ML-HSE06 on a learned potential's paths predicts that diffusion of interstitial Ba in weberite-type Ba2U2O7 (ion charge: 2, path: the easiest) has a migration barrier of 1.1 eV.

ML-r²SCAN gives a (001)-oriented orthorhombic ScB surface (Pnma, #62) a work function of 3.1 eV.

ML-r2SCAN+rVV10 predicts that amorphous tantalum yttrium titanium silicon oxide (Y/(Ta+Y+Ti+Si) = 0.17, Ti/(Ta+Y+Ti+Si) = 0.09, Si/(Ta+Y+Ti+Si) = 0.07) (remark: a learned potential made the glass) has a density of 6.7 g/cm³.

ML-r²SCAN gives CuPt5Si2 (Immm) a plasma frequency of 4.8 eV.

ML-r2SCAN+rVV10 with HSE06 band edges predicts that the Ni (001)/Mg-terminated KMgF3 (001) interface has an electron barrier of 4.5 eV.

ML-r2SCAN+rVV10 predicts that Pd(001) on Sn-ended Ti2SnC(0001) (211 MAX structure) (remark: this method failed a lab check) has a work of separation of 3.7 J/m².

ML-TASK predicts that tetragonal AgGa3As2Se2 (P-4m2, #115) has a predicted band gap of 1.1 eV.

ML-r2SCAN with hybrid band edges predicts that an a-Si0.6Ba0.4O1.6/4H-SiC gate stack (remark: a learned potential made the glass; this method failed a lab check) has an electron barrier of 1.8 eV.